| crystal | functional | remark | electron barrier [eV] |
|---|---|---|---|
| monolayer ZrS2 on As(01-12) | ML-r2SCAN+rVV10 with HSE06 band edges | this method failed a lab check | 0.27 |
| Td-MoTe2/1L α-In2Se3 (tetrahedral In down) junction | ML-r2SCAN+rVV10 with HSE06 band edges | this method failed a lab check | 0.81 |
| monolayer Bi2Se3 on Pd(111) | ML-r2SCAN+rVV10 with HSE06 band edges | this method failed a lab check | -0.49 |
| Ag(110)/1L SnSe junction | ML-r2SCAN+rVV10 with HSE06 band edges | this method failed a lab check | 0.58 |
| Co(10-10)/1L GeS junction | ML-r2SCAN+rVV10 with HSE06 band edges | this method failed a lab check | 0.84 |
| Co(10-10)/1L PbI2 junction | ML-r2SCAN+rVV10 with HSE06 band edges | this method failed a lab check | -0.10 |
| monolayer BiOCl on Tl(0001) | ML-r2SCAN+rVV10 with HSE06 band edges | this method failed a lab check | -0.42 |
| monolayer GaSe on VS2 | ML-r2SCAN+rVV10 with HSE06 band edges | this method failed a lab check | 2.08 |
| monolayer SnSe on Cu3Au(111) | ML-r2SCAN+rVV10 with HSE06 band edges | this method failed a lab check | 0.81 |
| TaC(100)/1L InSe junction | ML-r2SCAN+rVV10 with HSE06 band edges | this method failed a lab check | -0.01 |
| monolayer ZrS3 on NiSi2(110) | ML-r2SCAN+rVV10 with HSE06 band edges | this method failed a lab check | 0.10 |
| Mg(0001)/1L MoSSe (Se side down) junction | ML-r2SCAN+rVV10 with HSE06 band edges | this method failed a lab check | 0.59 |
| 1T-TaSe2/1L Bi2Se3 junction | ML-r2SCAN+rVV10 with HSE06 band edges | this method failed a lab check | -0.38 |
| monolayer ZrS2 on TiSe2 | ML-r2SCAN+rVV10 with HSE06 band edges | this method failed a lab check | 0.48 |
| NbSe2/1L WSSe (S side down) junction | ML-r2SCAN+rVV10 with HSE06 band edges | this method failed a lab check | 1.48 |
| Sn(101)/1L BiOI junction | ML-r2SCAN+rVV10 with HSE06 band edges | this method failed a lab check | -0.37 |
| monolayer ZrSe2 on Cu(111) | ML-r2SCAN+rVV10 with HSE06 band edges | this method failed a lab check | 0.22 |
| Zn(0001)/1L HfSe2 junction | ML-r2SCAN+rVV10 with HSE06 band edges | this method failed a lab check | 0.22 |
| HfN(100)/1L WSSe (Se side down) junction | ML-r2SCAN+rVV10 with HSE06 band edges | this method failed a lab check | 0.36 |
| monolayer MoSi2N4 on IrO2(110) | ML-r2SCAN+rVV10 with HSE06 band edges | this method failed a lab check | 1.63 |
| Au(100)/1L GaSe junction | ML-r2SCAN+rVV10 with HSE06 band edges | this method failed a lab check | 0.99 |
| As(0001)/1L BiOI junction | ML-r2SCAN+rVV10 with HSE06 band edges | this method failed a lab check | -0.18 |
| Nb(110)/1L GaTe junction | ML-r2SCAN+rVV10 with HSE06 band edges | this method failed a lab check | 0.62 |
| NbN(100)/1L SnS junction | ML-r2SCAN+rVV10 with HSE06 band edges | this method failed a lab check | 0.53 |